{"formula": "tetragonal DyTa2TlP2Se15", "sg": "P4/nmm, no. 129", "xc": "ML-DFT-r2SCAN", "electron effective mass m* [m0]": 1.2}
{"formula": "cubic silver cadmium bromide Ag6CdBr8", "sg": "Fm-3m, no. 225", "xc": "ML-r²SCAN+rVV10", "electron effective mass m* [m0]": 0.24}
{"formula": "monoclinic La13Si3As15O48", "sg": "Pm, no. 6", "xc": "ML-DFT-r2SCAN", "electron effective mass m* [m0]": 3}
{"formula": "monoclinic Y3HfCdAg3Te9", "sg": "Cm, no. 8", "xc": "ML-r²SCAN+rVV10", "electron effective mass m* [m0]": 0.6}
{"formula": "Nb7V8SiO32", "sg": "P1", "xc": "ML-r²SCAN+U", "electron effective mass m* [m0]": 6}
{"formula": "orthorhombic ScGa2H3O6", "sg": "Pnma, no. 62", "xc": "ML-DFT-r2SCAN", "electron effective mass m* [m0]": 0.5}
{"formula": "orthorhombic Sn8B3BrF24", "sg": "I222, no. 23", "xc": "ML-HSE06 with spin-orbit coupling where it matters, over all directions", "electron effective mass m* [m0]": 1.7}
{"formula": "MnZn2TeO6", "sg": "P21/c", "xc": "ML-DFT-r2SCAN", "electron effective mass m* [m0]": 0.3}
{"formula": "cubic strontium neptunium fluoride SrNpF6", "sg": "Fm-3m, no. 225", "xc": "ML-DFT-r2SCAN", "electron effective mass m* [m0]": 17}
{"formula": "monoclinic silver calcium platinum oxide Ag2CaPtO4", "sg": "P2/m, no. 10", "xc": "ML-DFT-r2SCAN", "electron effective mass m* [m0]": 0.6}
{"formula": "orthorhombic AgClO4·Tl2O", "sg": "Pbca, no. 61", "xc": "ML-r²SCAN+rVV10", "electron effective mass m* [m0]": 0.7}
{"formula": "orthorhombic BaSnOTe", "sg": "Pbcm, no. 57", "xc": "ML-r²SCAN+rVV10", "electron effective mass m* [m0]": 0.5}
{"formula": "rhombohedral indium tungsten nitride InWN3", "sg": "R3c, no. 161", "xc": "ML-DFT-r2SCAN", "electron effective mass m* [m0]": 0.7}
{"formula": "triclinic potassium yttrium hafnium sulfide K4Y2HfS7", "sg": "P-1, no. 2", "xc": "ML-r²SCAN+rVV10", "electron effective mass m* [m0]": 0.8}
{"formula": "monoclinic lutetium ruthenium oxide Lu3RuO7", "sg": "P2_1/m, no. 11", "xc": "ML-r²SCAN, without spin-orbit coupling, over all directions", "electron effective mass m* [m0]": 3}
{"formula": "orthorhombic Ba15Mg7Ti7Se3S39", "sg": "Cmc2_1, no. 36", "xc": "ML-r²SCAN+rVV10", "electron effective mass m* [m0]": 4}